Ti14CuB7O8 in No. 143 by ML-r2SCAN → DOS at the Fermi level 0.333 per eV per atom
Hf-Zn-Cr-Ni compound HfZn6CrNi24 in No. 6 by ML-r2SCAN → lowest free-carrier plasma energy 2.11 eV
DySb3Se4S2 in P21/m by ML-r²SCAN+rVV10 → theoretical density 5.77 g/cc
R-3m NaInSe2(10-14) on I-42d CuGaS2(110) by ML-r²SCAN+rVV10 with HSE06 band edges → conduction band offset (NaInSe2 relative to CuGaS2) -1.21 eV
K2RbFe(CN)6 in No. 14 by ML-r2SCAN → elastic constant C13 14 GPa
AlAs0.5625Sb0.4375/In0.625Ga0.375As on GaSb(001) by ML-HSE06 + SOC → estimated bandgap of In0.625Ga0.375As 0.258 eV
CeIr3B in Cm by ML-r2SCAN (remark: probably metallic, and in good metals electrons carry most of the heat) → minimal lattice thermal conductivity (k_min) 0.822 W/m·K
Gd6RbS4 (gadolinium rubidium sulfide) in No. 63 by ML-r2SCAN → product of resistivity and mean free path 41.6 ×10⁻¹⁶ Ω m²
TiSiO4 in I41/amd, O vacancy by ML-r²SCAN, against HSE06's band edges → deepest defect transition level, from the nearer of the VBM and CBM 1.39 eV
Ba2BeHgBr3OF3 in No. 2, at 300 K by ML-r2SCAN → lattice thermal diffusivity (D_lat) 0.41 mm²/s
CuTe (001)/Cu2O (110) by ML-r²SCAN+rVV10 with HSE06 band edges (remark: this method failed a lab check) → Schottky barrier height for holes 0.68 eV
ZnCoGe2 (zinc cobalt germanide) in No. 164 by ML-r2SCAN → ε″ (interband, 2 eV) 19.2
RbReF8 (rubidium rhenium fluoride) in No. 129 by ML-r2SCAN → density of states effective mass of holes 26.0 mₑ
SrNiSe2 in P4/nmm by ML-r2SCAN → logarithmic volume derivative of the magnetic moment 0.45
TiSnO3 in P21/m, Sb on Sn's site by ML-r²SCAN+rVV10 with HSE06 band edges (remark: further charges may be stable) → (+/0) charge transition level below the CBM 0.89 eV
AgFeF4 in P21/c, (001) surface by ML-r²SCAN+U → energy of filled surface states above the top of the valence band 0.202 eV
HfTiTe4 in C2/m by ML-r²SCAN+rVV10 → elastic constant C66 21.1 GPa
PuMo9S9Br3Cl2 in No. 12 by ML-r2SCAN → saturation magnetic polarisation J_s 0.061 T
Mg-Zn-Ga compound Mg3Zn8Ga in No. 160 by ML-r2SCAN → reflectance dip wavelength 604 nm
CaCeFe2O6 in I-4m2, (001) surface, from the bulk band edges by ML-r2SCAN → conduction band minimum below the vacuum level 3.64 eV
La4Sc3Sb9Rh8 in No. 62 by ML-r2SCAN → lowest free-carrier plasma energy 1.22 eV
HgMgS2 in R3m by ML-r²SCAN+rVV10 and r²SCAN → max. thickness-shear k² 8.0 %
Fe2B6As3C9 in No. 62 by ML-r2SCAN → reflectivity at 550 nm 34.2 %
Ca-Mg-Li compound Ca4Mg3Li2 in No. 10 by ML-r2SCAN → cohesive energy (E_coh) 1.89 eV per atom